Machine-learning estimates, not calculations

film of Co2FeAl(111) on ruthenium(0001); ML-predicted r2SCAN+rVV10; work of separation: 4.7 J/m²
film of ScNiSb(110) on PbTi3O7(100); ML-predicted r2SCAN+rVV10; work of separation: 1.36 J/m²
film of vanadium monoboride (010) on Ti8C5(01-12); ML-predicted r2SCAN+rVV10; work of separation: 6.07 J/m²
hafnium monosilicide (210) (FeB structure)/gold(111) interface; ML-predicted r2SCAN+rVV10 (remark: this method has passed no lab check, and failed one on pairs that react); work of separation: 2.65 J/m²
film of titanium nitride (100) on lithium(110); ML-predicted r2SCAN+rVV10; work of separation: 1.48 J/m²
film of LaPb3(111) on Ni3Sn4(001); ML-predicted r2SCAN+rVV10; work of separation: 1.46 J/m²
film of PtSb(10-10) on Ta4AlC3(0001); ML-predicted r2SCAN+rVV10; work of separation: 3 J/m²
film of TaNi2(110) on lithium antimonide (111); ML-predicted r2SCAN+rVV10 (remark: this method failed a lab check: work of separation); work of separation: 1.72 J/m²
film of VRh3(110) on lanthanum copper oxyselenide (101); ML-predicted r2SCAN+rVV10 (remark: this method failed a lab check: work of separation); work of separation: 2.1 J/m²
P63mc PbI2(0001) on Fm-3m Mg2Sn(111); ML-predicted r2SCAN+rVV10; work of separation: 0.35 J/m²
film of copper(111) on TiIr3(110); ML-predicted r2SCAN+rVV10; work of separation: 3.88 J/m²
film of Ti2InN(0001) on Zr3Si(100); ML-predicted r2SCAN+rVV10; work of separation: 3.68 J/m²